Estimated by a model fitted to DFT

Crystal; Theory; Remark; Ideal work of separation (W_sep) [J m⁻²]
cubic KHgF3 (110)/cubic AlAs (110) stack; estimated r²SCAN+rVV10; -; 2.04
P21/c Pt5Se4(001) on R-3m Ba2NF(10-14); estimated r²SCAN+rVV10; this method failed a lab check: work of separation; 1.42
chalcopyrite MgGeP2 (001)/cubic CaSe (100) stack; estimated r²SCAN+rVV10; -; 0.61
I4/mcm CuAl2(110) on P63/mmc CuS(0001); estimated r²SCAN+rVV10; -; 1.68